Approximate values from a learned model for materials that may not exist (not calculations)

compound, space group, system, functional, work function [eV]
ScAl2Ge, P4/mmm, (1 1 3) surface, ML-r2SCAN meta-GGA, 4.03
Sr8PdAu2, C2/m, (20-1) surface, ML-r2SCAN meta-GGA, 2.59
CaIn, I4/mmm, (3 1 2) surface, ML-r²SCAN+rVV10, 3.20
HfTaN, P4/nmm, (111) surface, ML-GGA-PBEsol, 3.41
In2MnSb, Fm-3m, (1 1 0) surface, ML-r2SCAN meta-GGA, 4.17
CaPd2Ga, R-3m, (10-14) surface, ML-r²SCAN+rVV10, 3.55
YTa2Mn3B7, C2/m, (2 0 1) surface, ML-r2SCAN meta-GGA, 3.81
RhBi4, I4/m, (1 1 0) surface, ML-r2SCAN meta-GGA, 3.86